Every entry in this file is a machine-learned estimate of what the listed functional would return, not a calculated or measured result. Some random noise has been added.

Using ML-predicted HSE06, we find that the binding energy of the added interstitial for the defect in diamond-cubic Ge (Fd$\bar{3}$m) made by adding a single B interstitial to a vacancy decorated with three Zn on adjacent substitutional sites (remark: all defects neutral) is 3.1 eV.
Note on Ru on a lattice site complexed with Ti on a lattice site in diamond-cubic Ge (Fd-3m, no. 227): binding energy of the complex (neutral defects, energy cost of separating the pair) with ML-predicted HSE06 is about 1.1 eV.
For a system consisting of a vacancy with three B and one Zn on neighbouring lattice sites in Si (silicon) (remark: all defects neutral), the ML-predicted HSE06 total vacancy-dopant binding energy is about 3.7 eV.
If ML-predicted HSE06 is used for Nb on Si's site next to Pt on Si's site in diamond cubic Si (Fd-3m), the resulting complex binding energy (neutral defects, positive = bound) is 1.9 eV.
The ML-predicted HSE06 prediction for the total vacancy-dopant binding energy of a vacancy decorated with one Bi and three B on adjacent substitutional sites in diamond cubic Si (Fd-3m) (remark: all defects neutral) is about 4.4 eV.
For the Nb-Pd pair (Nb<sub>Ge</sub>–Pd<sub>i</sub>) in α-germanium, we find the ML-predicted HSE06 binding energy (positive if they attract) (between neutral defects) to be 0.7 eV.
The value we adopt for the ML-predicted HSE06 incremental binding energy (separate cluster and interstitial minus the combined complex, all neutral) of Ge containing the O_i defect attached to the dopant-decorated vacancy BiV is 1.6 eV.
The value we adopt for the ML-predicted HSE06 interstitial binding energy (relative to the existing neutral cluster and a distant neutral interstitial, positive if bound) of a vacancy decorated with three As on adjacent substitutional sites in Si with an extra Pt atom between lattice sites attached is 3.31 eV.
Property: stepwise interstitial binding energy; system: germanium (Ge) containing one Pd atom in an interstitial position attached to a vacancy whose nearest neighbours include four Te (remark: all defects neutral); ML-predicted HSE06 value: about 0.83 eV.
Applied to the $\mathrm{Bi_{Ge}}$-$\mathrm{O_{Ge}}$ associate in diamond-cubic germanium (Fd$\bar{3}$m), ML-predicted HSE06 gives the binding energy (positive if they attract) (between neutral defects) as 1.17 eV.
For the Ta_i–Na_i complex in Si-I, the ML-predicted HSE06 binding energy of the complex for neutral pair from neutral constituents (isolated defects minus complex) is 0.8 eV.
For the binding energy (positive if they attract) (between neutral defects) for a pair made of a substitutional palladium atom and a substitutional palladium atom in α-Ge, the ML-predicted HSE06 value is about 0.6 eV.
